Surrogate-model predictions

ML-estimated r2SCAN meta-GGA predicts that interstitial iron diffusion in rhombohedral AlLaO3 (R-3c) (+2 charge state) has a migration barrier of 2.14 eV.
surrogate r2SCAN meta-GGA gives interstitial nitrogen diffusion in rutile GeO2 (P42/mnm) (+2 charge state) a migration barrier of 1.48 eV.
estimated HSE06 hybrid DFT predicts that Y on Zn's site next to a vacancy of Te in ZnTe (F-43m) has a binding energy (positive if they attract) (Y_Zn(+1) + v_Te(+2) → Y_Zn–v_Te(+3)) of -0.31 eV.
estimated HSE06 hybrid DFT gives nitrogen in an interstitial position next to fluorine in an interstitial position in hexagonal La2O3 a binding energy (positive if they attract) (F_i(-1) + N_i(-1) → F_i–N_i(-2)) of 0.16 eV.
surrogate HSE06 hybrid DFT predicts that a tin dopant on a silicon site next to an oxygen dopant on a germanium site in zinc-blende Si0.5Ge0.5 (ordered arrangement of the alloy atoms) has a binding energy (positive if they attract) (O_Ge(0) + Sn_Si(0) → O_Ge–Sn_Si(0)) of 0.99 eV.
surrogate HSE06 hybrid DFT gives an oxygen monovacancy next to a tin dopant on a silicon site in α-quartz O2Si a binding energy (positive if they attract) (Fermi level at the valence band's top) of 1.24 eV.
estimated r2SCAN meta-GGA gives interstitial phosphorus diffusion in ordered crystalline GaInO4Zn (P2/m) (-1 charge state) a migration barrier of 0.96 eV.
ML-predicted HSE06 hybrid DFT predicts that interstitial oxygen next to an aluminum monovacancy in alpha-Al2O3 (R-3c) has a binding energy (positive if they attract) (v_Al(-2) + O_i(0) → v_Al–O_i(-2)) of 1.87 eV.
ML-predicted r2SCAN meta-GGA predicts that interstitial boron diffusion in garnet Al5O12Y3 (Ia-3d) (-1 charge state) has a migration barrier of 1.37 eV.
surrogate HSE06 hybrid DFT predicts that carbon in an interstitial position next to an antimony dopant on a gallium site in wurtzite GaN (remark: shallow levels aren't counted) has a transition level above valence band (+2/+1) of 1.76 eV.
surrogate HSE06 hybrid DFT predicts that Bi on C's site next to P on C's site in C (Fd-3m) has a binding energy (positive if they attract) (Bi_C(+1) + P_C(+1) → Bi_C–P_C(+2)) of -2.95 eV.
ML-predicted HSE06 hybrid DFT gives interstitial oxygen next to chromium in an interstitial position in monoclinic HfO2 a binding energy (positive if they attract) (Fermi level at the conduction band's bottom) of -0.23 eV.
ML-estimated HSE06 hybrid DFT predicts that interstitial palladium diffusion in β-Ga2O3 (C2/m) (neutral) has a migration barrier of 0.33 eV.
ML-estimated HSE06 hybrid DFT gives chlorine in an interstitial position next to a copper dopant on an indium site in CuAu-type In0.5Ga0.5As (ordered arrangement of the alloy atoms) a binding energy (positive if they attract) (Cu_In(-1) + Cl_i(+1) → Cu_In–Cl_i(0)) of 0.96 eV.
ML-predicted HSE06 hybrid DFT gives a sulfur dopant on a nitrogen site next to a sodium dopant on a boron site in hexagonal BN a binding energy (positive if they attract) (Na_B(0) + S_N(+1) → Na_B–S_N(+1)) of 2.04 eV.
ML-predicted r2SCAN meta-GGA gives V(Ag)-mediated Sn(Ag) diffusion in fcc Ag (Fm-3m) a migration barrier of 0.61 eV.
ML-estimated r2SCAN meta-GGA gives V(Zr)-mediated Ga(Zr) diffusion in tetragonal O2Zr (P42/nmc) (-5 charge state) a migration barrier of 2.52 eV.
ML-estimated HSE06 hybrid DFT gives I on Se's site next to Re on Zn's site in zinc-blende ZnSe (F-43m) (remark: shallow levels aren't counted) a transition level above valence band (+2/+1) of 1.14 eV.
ML-HSE06 hybrid DFT gives K on Hf's site next to N on O's site in HfZrO4 (Pc) (an ordered alloy) (remark: shallow levels aren't counted) a transition level above valence band (0/-1) of 2.43 eV.
ML-estimated HSE06 hybrid DFT gives K migration by the interstitial mechanism in CaF2 (Fm-3m) (fluorite-type, charge +1) a migration barrier of 1.79 eV.
estimated r2SCAN meta-GGA gives Pd migration by the interstitial mechanism in YOF (R-3m) (rhombohedral, charge 0) a migration barrier of 1.29 eV.
ML-estimated HSE06 hybrid DFT gives a zirconium dopant on a titanium site next to a gallium dopant on a strontium site in antiferrodistortive O3SrTi a binding energy (positive if they attract) (Fermi level at the host's own trapped hole's level) of 0.01 eV.
ML-estimated HSE06 hybrid DFT gives lithium in an interstitial position next to an antimony substitutional in Ge-I a binding energy (positive if they attract) (Sb_Ge(+1) + Li_i(+1) + 2 e⁻ → Sb_Ge–Li_i(0)) of -0.08 eV.
ML-estimated HSE06 hybrid DFT gives Ag on Si's site next to interstitial Cl in diamond cubic Si (Fd-3m) (remark: shallow levels aren't counted) a transition level above valence band (+1/0) of 0.38 eV.
ML-estimated HSE06 hybrid DFT predicts that chlorine in an interstitial position next to a sodium dopant on a gallium site in zinc-blende AsGa (F-43m) has a binding energy (positive if they attract) (Na_Ga(-2) + Cl_i(0) → Na_Ga–Cl_i(-2)) of 0.6 eV.
ML-HSE06 hybrid DFT predicts that sodium in an interstitial position next to a germanium dopant on a silicon site in tetragonal O4SiZr (I41/amd) (remark: shallow levels aren't counted) has a transition level above valence band (+1/-1) of 5.2 eV.
ML-estimated HSE06 hybrid DFT predicts that manganese in an interstitial position next to a boron dopant on a carbon site in 3C-CSi (F-43m) (remark: shallow levels aren't counted) has a transition level above valence band (+1/0) of 1.78 eV.
ML-estimated HSE06 hybrid DFT predicts that Ga on Sc's site next to N on O's site in cubic Sc2O3 (Ia-3) has a binding energy (positive if they attract) (Ga_Sc(0) + N_O(+3) → Ga_Sc–N_O(+3)) of 1.36 eV.
estimated HSE06 hybrid DFT gives an yttrium dopant on a tin site next to a manganese dopant on a tin site in rutile O2Sn (P42/mnm) (remark: shallow levels aren't counted) a transition level above valence band (+2/+1) of 0.38 eV.
ML-r2SCAN meta-GGA predicts that interstitial beryllium diffusion in cuprite Cu2O (Pn-3m) (+2 charge state) has a migration barrier of 0.59 eV.
surrogate HSE06 hybrid DFT predicts that a carbon dopant on an oxygen site next to a boron dopant on a hafnium site in tetragonal HfO4Si (I41/amd) (remark: shallow levels aren't counted) has a transition level above valence band (+1/-1) of 3.91 eV.
ML-predicted HSE06 hybrid DFT gives Sr on In's site next to interstitial F in bixbyite In2O3 (Ia-3) (remark: shallow levels aren't counted) a transition level above valence band (0/-1) of 0.89 eV.